Estimated by a model fitted to DFT

When cubic Ge(110) on a cubic Si(100) substrate is calculated with ML-predicted r2SCAN+rVV10, the work per unit area to separate the interface into two free surfaces is 2.4 J/m².
When hexagonal SrAg₅(0001) on a cubic Ti₃AlC(111) substrate is calculated with ML-predicted r2SCAN+rVV10, the work per unit area to separate the interface into two free surfaces is 2.71 J/m².
When cubic CoSi₂(111) on a rhombohedral Y₂C(0001) substrate is calculated with ML-predicted r2SCAN+rVV10, the work per unit area to separate the interface into two free surfaces is 3.81 J/m².
We ran ML-predicted r2SCAN+rVV10 on triclinic In₄Sn₃O₁₂(001) on a cubic Li₃Sb(111) substrate and found that its work per unit area to separate the interface into two free surfaces is 1.86 J/m².
When orthorhombic Ag₃Sn(001) on a cubic PbSe(100) substrate is calculated with ML-predicted r2SCAN+rVV10 (remark: this method failed a lab check: work of separation), the work per unit area to separate the interface into two free surfaces is 0.73 J/m².
When AlF₃(011̄2) (rhombohedral trifluoride structure) covered by CuZn(110) is calculated with ML-predicted r2SCAN+rVV10 (remark: this method failed a lab check: a work of adhesion's change between two substrates), the reversible work per unit area to separate the interface into two free surfaces is 0.28 J/m².
We ran ML-predicted r2SCAN+rVV10 on cubic LuMg(100) on a hexagonal BaAg₅(101̄0) substrate and found that its work per unit area to separate the interface into two free surfaces is 2.63 J/m².
When P-3m1 MgO2H2(0001) on P42/m La2Pd2O5(110) is calculated with ML-predicted r2SCAN+rVV10, the work per unit area to separate the interface into two free surfaces is 0.98 J/m².
We ran ML-predicted r2SCAN+rVV10 on Im-3m Fe(110) on Cmcm YGe(001) and found that its work per unit area to separate the interface into two free surfaces is 2.64 J/m².
When P63/mcm Zr5Si3(10-10) on R-3c Ti2O3(01-12) is calculated with ML-predicted r2SCAN+rVV10, the work per unit area to separate the interface into two free surfaces is 2.66 J/m².
We ran ML-predicted r2SCAN+rVV10 on orthorhombic SrZrO₃(101) on a cubic CaSe(100) substrate and found that its work per unit area to separate the interface into two free surfaces is 1.4 J/m².
When hexagonal WSe₂(0001) on a rhombohedral KLaO₂(0001) substrate is calculated with ML-predicted r2SCAN+rVV10, the work per unit area to separate the interface into two free surfaces is 0.23 J/m².
We ran ML-predicted r2SCAN+rVV10 on Pnma YAlO3(110) on P-3m1 Pr2O2Se(0001) and found that its work per unit area to separate the interface into two free surfaces is 1.35 J/m².
We ran ML-predicted r2SCAN+rVV10 on hexagonal TaGe₂(101̄0) on a rhombohedral AlF₃(011̄2) substrate (remark: this method failed a lab check: work of separation) and found that its work per unit area to separate the interface into two free surfaces is 0.82 J/m².
When Pm-3m HfRu(100) on Pm-3m HoMg(110) is calculated with ML-predicted r2SCAN+rVV10, the work per unit area to separate the interface into two free surfaces is 3.95 J/m².
When cubic HoS(100) on a cubic KBr(110) substrate is calculated with ML-predicted r2SCAN+rVV10 (remark: this method failed a lab check: work of separation), the work per unit area to separate the interface into two free surfaces is 0.47 J/m².